Cu2Be2GeO5 [P1, no. 1], (010) surface | ML-r²SCAN | ionization potential: 4.69 eV
Hf2IrGa [P21/m], (001) surface | ML-RPBE | DFT-RPBE adsorption energy E_ads of O: -2.22 eV
Na2NiAs2PtS4 [Pca21, no. 29] | ML-r²SCAN | CBM effective mass: 0.69 m0
GdAu4Zn6 [P-6m2, no. 187] | ML-r²SCAN | bulk elastic modulus: 108 GPa
Bi2ZnO4 [Ccce], (101) surface, from the bulk band edges | ML-r²SCAN | ionization potential: 5.31 eV
LaPd5Sn3 [Cmcm, no. 63], (001) surface | ML-r²SCAN | r2SCAN-calculated adsorption energy E_ads for HCOO: -2.67 eV
N-apatite (Gd5Si3O12N) | ML-HSE | high-frequency relative permittivity: 3.66
amorphous germanium-arsenic-tellurium-selenium (20 at.% Ge, 11 at.% As, 17 at.% Te and 52 at.% Se) | ML-r2SCAN+D3 (remark: a learned potential made the glass) | formation energy: -0.08 eV per atom
K3NbS4 [Pnma, no. 62] | ML-r²SCAN | E_form: -1.45 eV per atom
ruthenium (Ru) [Im-3m, no. 229], Zn at infinite dilution | ML-r²SCAN | E_sol relative to the pure solute element: 0.11 eV
Mn2GeC [P63/mmc, no. 194], Ge–Mn antisite pair, charge: 0 | ML-r²SCAN | antisite pair formation energy (nearby sites): 3.13 eV
Al5GeO2N5 [Cmc21, no. 36] | ML-HSE | E_form: -1.64 eV per atom
bilayer Ta2MnSe6 | ML-r2SCAN+rVV10 (remark: this method failed a lab check) | interfacial work of separation: 0.337 J/m2
RbLi11Rh6F36 [R3, no. 146] | ML-r²SCAN | estimated band-gap energy: 0.29 eV
amorphous Hf32.2Zr3.5Al1.9Si1.2O30.6N30.6 | ML-r2SCAN+rVV10 (remark: a learned potential made the glass) | gravimetric density: 9.28 g/cc
CuSbAs2 [P-4m2, no. 115] | ML-r2SCAN+rVV10 | Drude plasma frequency: 2.05 eV